# ML estimates

With ML-r²SCAN with spin–orbit coupling, we obtain for ReNaSiO6 [P21, No. 4] a k-linear conduction-band spin-splitting coefficient of 0.1541 eV Å.
Calculations on C14H10Ag2Ge2O9 [C2/c, No. 15] with ML-r²SCAN with spin–orbit coupling yield a k-linear conduction-band spin-splitting coefficient of 0.0000 eV Å.
Calculations on C14H24SiKN2O6S2 [P-1] with ML-r²SCAN with spin–orbit coupling yield a k-linear conduction-band spin-splitting coefficient of 0.0000 eV Å.
With ML-r²SCAN with spin–orbit coupling, we obtain for Bi5Tl3ScPSe9 [P-1, No. 2] a k-linear conduction-band spin-splitting coefficient of 0.0000 eV Å.
Calculations on Cs2TiO8Ta2 [Pnma, No. 62] with ML-r²SCAN with spin–orbit coupling yield a k-linear conduction-band spin-splitting coefficient of 0.0000 eV Å.
Calculations on AuCs4HCl2 [P2/m, No. 10] with ML-r²SCAN with spin–orbit coupling yield a k-linear conduction-band spin-splitting coefficient of 0.0000 eV Å.
Calculations on CsRb3PaV2AsO12 [P-1] with ML-r²SCAN with spin–orbit coupling yield a k-linear conduction-band spin-splitting coefficient of 0.0000 eV Å.
Calculations on Sm3NbO7 [Cmcm] with ML-r²SCAN with spin–orbit coupling yield a k-linear conduction-band spin-splitting coefficient of 0.0000 eV Å.
Calculations on GaPt2CuO6 [C2/m, No. 12] with ML-r²SCAN with spin–orbit coupling yield a k-linear conduction-band spin-splitting coefficient of 0.0000 eV Å.
Calculations on ordered Cs0.5Rb0.5Br [R-3m, No. 166] with ML-r²SCAN with spin–orbit coupling yield a k-linear conduction-band spin-splitting coefficient of 0.0000 eV Å.
With ML-r²SCAN with spin–orbit coupling, we obtain for CuCrMgCaO6 [Pm, No. 6] a k-linear conduction-band spin-splitting coefficient of 0.0521 eV Å.
With ML-r²SCAN with spin–orbit coupling, we obtain for HgMg2Br6 [C2/m, No. 12] a k-linear conduction-band spin-splitting coefficient of 0.0000 eV Å.